Machine-learning estimates for known or invented materials (not calculations):

compound  theory  remark  result
amorphous In0.7Hf0.3O1N0.43 on 4H-SiC  ML-r²SCAN with hybrid band edges  a learned potential made the glass; this method failed a lab check  conduction band offset (CBO, In0.7Hf0.3O1N0.43 minus 4H-SiC) -1.78 eV
GaN with a Sn0.8Sm0.2O1.9 overlayer  ML-r²SCAN with hybrid band edges  a learned potential made the glass; this method failed a lab check; 4f levels left out  conduction band offset (CBO, Sn0.8Sm0.2O1.9 minus GaN) -0.80 eV
GaN with a Ge0.9Ta0.1O1.49N0.37 overlayer  ML-r²SCAN with hybrid band edges  a learned potential made the glass; this method failed a lab check  conduction band offset (CBO, Ge0.9Ta0.1O1.49N0.37 minus GaN) 0.90 eV
ML WSe2 with a HfO2 overlayer  ML-r²SCAN with hybrid band edges  a learned potential made the glass; this method failed a lab check  conduction band offset (CBO, HfO2 minus WSe2) 1.53 eV
GaN with a Ge3N4 overlayer  ML-r²SCAN with hybrid band edges  a learned potential made the glass; this method failed a lab check  conduction band offset (CBO, Ge3N4 minus GaN) 0.43 eV
ML MoTe2 with a BaO overlayer  ML-r²SCAN with hybrid band edges  a learned potential made the glass; this method failed a lab check  conduction band offset (CBO, BaO minus MoTe2) 2.16 eV
4H-SiC with a Si0.9Sc0.1O1.19N0.51 overlayer  ML-r²SCAN with hybrid band edges  a learned potential made the glass; this method failed a lab check  conduction band offset (CBO, Si0.9Sc0.1O1.19N0.51 minus 4H-SiC) 2.40 eV
GaN with a N0.7Mg0.3O2.05 overlayer  ML-r²SCAN with hybrid band edges  a learned potential made the glass; this method failed a lab check  conduction band offset (CBO, N0.7Mg0.3O2.05 minus GaN) 2.69 eV